Estimated by a model fitted to DFT

We ran ML-estimated HSE06 on As on Si's site next to S on O's site in HfSiO4 (I41/amd) (remark: shallow levels aren't counted) and found that its transition level above valence band (+3/+1) is 1.06 eV.
When the nearest-neighbour pair of one Nb atom in place of a host Sc atom and interstitial Be in bixbyite Sc2O3 is calculated with ML-estimated HSE06 (remark: shallow levels aren't counted), the location of ε(0/-1) above the valence band edge is 5.31 eV.
We ran estimated HSE06 on one Cd atom in place of a host Zn atom with a single Mn interstitial as its nearest neighbour in wurtzite ZnO (remark: shallow levels aren't counted) and found that its E(+2/+1) − E_VBM is 1.59 eV.
When Sc on Zr's site next to interstitial N in monoclinic ZrO2 is calculated with ML-estimated HSE06 (remark: shallow levels aren't counted), the E(+2/+1) − E_VBM is 1.39 eV.
We ran ML-HSE06 on a vacancy of C next to interstitial Cl in 4H-SiC (remark: shallow levels aren't counted) and found that its position of the 0/-1 level above the VBM is 2.62 eV.
We ran ML-estimated HSE06 on the I_O-V_Ge pair in α-quartz GeO2 (remark: shallow levels aren't counted) and found that its E(-2/-3) − E_VBM is 5.13 eV.
We ran ML-HSE06 on the 1NN complex of the Mg_Al substitutional defect with a single Ta atom replacing Al in α-Al2O3 (remark: shallow levels aren't counted) and found that its 0/-1 thermodynamic level (from VBM) is 6.36 eV.
When the nearest-neighbour pair of the Fe_Sn substitutional defect and a single C atom replacing O in rutile SnO2 (P42/mnm) is calculated with estimated HSE06 (remark: shallow levels aren't counted), the transition level above valence band (+6/+4) is 1.19 eV.
We ran ML-predicted HSE06 on Ca on Ga's site next to Sc on Ga's site in wurtzite GaN (remark: shallow levels aren't counted) and found that its (0/-1) level measured from the valence band maximum is 0.52 eV.
When a Be atom at an interstitial site beside Mg at a Ti site in anatase TiO2 (I41/amd) is calculated with surrogate HSE06 (remark: shallow levels aren't counted), the energy of the +2/0 transition above the valence band top is 0.93 eV.
We ran ML-HSE06 on Lu on Si's site next to interstitial O in low quartz (SiO2) (remark: shallow levels aren't counted) and found that its 0/-1 thermodynamic level (from VBM) is 2.82 eV.
We ran ML-predicted HSE06 on a C_i interstitial paired with a Co_i interstitial in m-HfO2 (remark: shallow levels aren't counted) and found that its +3/+2 level relative to the VBM is 2.53 eV.
We ran ML-estimated HSE06 on the Si-on-Al substitution next to P on the Al sublattice in wurtzite AlN (P63mc) (remark: shallow levels aren't counted) and found that its position of the +3/+1 level above the VBM is 3.18 eV.
We ran ML-HSE06 on a Sb_Zr substitution paired with Ta at a Zr site in ZrSiO4 (I41/amd) (remark: shallow levels aren't counted) and found that its +2/0 level, VBM-referenced is 3.85 eV.
When a nearest-neighbor pair of a missing Ga atom and Re replacing a Ga atom in β-Ga2O3 is calculated with surrogate HSE06 (remark: shallow levels aren't counted), the (-1/-2) level measured from the valence band maximum is 3.68 eV.
We ran surrogate HSE06 on P substituting for Si next to an extra Fe atom between lattice sites in silicon (remark: shallow levels aren't counted) and found that its +2/+1 level relative to the VBM is 0.28 eV.
When the O vacancy next to an extra, interstitial F atom in Cu2O (Pn-3m) is calculated with ML-predicted HSE06 (remark: shallow levels aren't counted), the 0/-1 charge-state transition energy above the VBM is 0.6 eV.
When the 1NN complex of the Ta_Zr substitutional defect with a single As atom replacing O in HfZrO4 (Pc) (an ordered alloy) is calculated with ML-estimated HSE06 (remark: shallow levels aren't counted), the transition level for +6/+4 relative to the VBM is 1.62 eV.
When a single C atom replacing O and an extra Fe atom between lattice sites on neighbouring sites in hexagonal La2O3 is calculated with ML-predicted HSE06 (remark: shallow levels aren't counted), the energy of the +6/+5 transition above the valence band top is 2.35 eV.
When a Ti atom occupying a Ca site next to a N_i interstitial in fluorite CaF2 is calculated with ML-predicted HSE06 (remark: shallow levels aren't counted), the ε(+1/0) referenced to the valence band edge is 5.06 eV.
We ran estimated HSE06 on the O interstitial adjacent to one P atom in place of a host O atom in cubic Y2O3 (Ia-3) (remark: shallow levels aren't counted) and found that its transition level above valence band (+3/+2) is 2.6 eV.
We ran ML-HSE06 on one C atom in place of a host As atom and an extra Be atom between lattice sites side by side in cubic GaAs (remark: shallow levels aren't counted) and found that its ε(+1/-1) above the valence band maximum is 1.31 eV.
We ran ML-estimated HSE06 on an interstitial Fe atom next to a single Zn atom replacing Ga in cubic GaSb (remark: shallow levels aren't counted) and found that its transition level above valence band (+1/0) is 0.03 eV.
When a tellurium atom occupying a germanium site beside a bismuth atom occupying a germanium site in diamond-cubic Ge (Fd-3m) is calculated with ML-predicted HSE06 (remark: shallow levels aren't counted), the E(+3/+1) − E_VBM is 0.24 eV.